Surrogate-model predictions (not first-principles results).

## cubic Ar(111) with a hexagonal Ti$_2$AlC(0001) overlayer
ML-r²SCAN+rVV10 with HSE06 band edges results
remark: this method failed a lab check
electron barrier: 3.69 eV